AgVO2F2 (space group P21), vacancy on the Ag sublattice, in the growth regime where the defect forms most readily by ML-r²SCAN with HSE06 band edges (remark: further charges may be stable) → formation energy with Fermi level at valence band top (charge 0) 1.37 eV
MgCdO2 (space group Cm), Cl on O's site, in the growth that favours it most by ML-r²SCAN with HSE06 band edges (remark: further charges may be stable) → formation energy with Fermi level at valence band top (charge 0) 0.93 eV